Estimates, from a fitted model

# ML-estimated lattice thermal conductivity [W m⁻¹ K⁻¹]; ML-estimated energy of formation [eV/at.]; ML-estimated melting point T_m [kelvins]; ML-estimated Debye θ [kelvin]
Pb$_{0.9}$Sn$_{0.1}$S: 1.04 -0.50 1202 199
Sr5Ba2Sb6: 0.96 -1.12 1554 192
Si$_{0.5}$Sn$_{0.5}$Se$_{2}$: 1.94 -0.47 937 178
Tb$_{2}$MnSi$_{2}$ (C2/m, #12): 6.0 -0.75 1802 345
CaZn2Sb1.95As0.05: 2.15 -0.53 1214 234
PbAs: 4.72 -0.11 823 166
Ag$_{0.5}$Mg$_{0.5}$TiPt$_{2}$Sb$_{2}$ (F-43m, #216): 2.07 -0.65 1337 232
Al$_{2}$Cr (P6$_{2}$22, #180): 7.8 -0.15 1566 537
RhMg2O2 (P-3m1): 11.8 -2.26 1964 528
ordered ZrSb$_{0.5}$As$_{0.5}$: 11.0 -1.11 2081 331
SrSbAgTe$_{3}$ (Cmcm, #63): 0.477 -0.70 994 170
Pr$_{0.94}$Nd$_{0.06}$P: 5.5 -1.70 2408 321
YbMn$_{2}$As$_{2}$: 4.80 -0.81 1587 267
EuCu$_{2}$Te$_{2}$: 1.24 -0.82 1311 184
EuPdAs$_{2}$: 1.97 -0.90 1294 226
TlP$_{5}$S$_{8}$: 1.38 -0.28 653 196